Estimates for ideal, clean interfaces

1. cubic Yb(100)/L12 ThRh₃(110) interface: ML-r2SCAN+rVV10 work of separation 3.24 J/m²
2. tetragonal TiAl(101)/palmierite-type Sr₃V₂O₈(011̄2) interface: ML-r2SCAN+rVV10 (remark: this method failed a lab check: work of separation) work of separation 1.01 J/m²
3. Pmmn Cu3Al(001) on Pnma TcP3(100): ML-r2SCAN+rVV10 (remark: this method failed a lab check: work of separation) work of separation 2.19 J/m²
4. Pm-3m LaPb3(111) on P3121 BaZnO2(10-10): ML-r2SCAN+rVV10 (remark: this method failed a lab check: work of separation) work of separation 1.25 J/m²
5. Ru(0001) on Mo5Si3(101) (W5Si3 structure): ML-r2SCAN+rVV10 (remark: this method has passed no lab check, and failed one on pairs that react) work of separation 5.26 J/m²
6. I41/amd Sn(100) on I4/m Ti5Te4(110): ML-r2SCAN+rVV10 work of separation 0.66 J/m²
7. cubic Nb₃Sn(110)/cubic ZrRu(110) interface: ML-r2SCAN+rVV10 work of separation 3.96 J/m²
8. trigonal Ta₂C(101̄0)/hexagonal BaAgSb(101̄2) interface: ML-r2SCAN+rVV10 (remark: this method failed a lab check: work of separation) work of separation 2.2 J/m²
9. cubic LuRh₂(111)/orthorhombic ScGe₂(010) interface: ML-r2SCAN+rVV10 work of separation 3.85 J/m²
10. rhombohedral BiFeO₃(112̄0)/cubic GaN(110) interface: ML-r2SCAN+rVV10 work of separation 2.23 J/m²
11. orthorhombic Mo₂C(101)/orthorhombic Cu₂GeTe₃(010) interface: ML-r2SCAN+rVV10 work of separation 2.56 J/m²
12. defect chalcopyrite ZnAl₂Se₄(100)/monoclinic ZrSe₃(001) interface: ML-r2SCAN+rVV10 work of separation 0.17 J/m²
13. orthorhombic YGe(001)/C15 HfMo₂(110) interface: ML-r2SCAN+rVV10 work of separation 2.95 J/m²
14. Cmcm VB(010) on Pm-3m Cu3Au(100): ML-r2SCAN+rVV10 work of separation 4.16 J/m²
15. tetragonal ZrH₂(101)/orthorhombic Bi₂SiO₅(100) interface: ML-r2SCAN+rVV10 (remark: this method failed a lab check: work of separation) work of separation 2.5 J/m²
16. hexagonal TiB₂(101̄2)/tetragonal SrTiN₂(001) interface: ML-r2SCAN+rVV10 (remark: this method failed a lab check: work of separation) work of separation 1.52 J/m²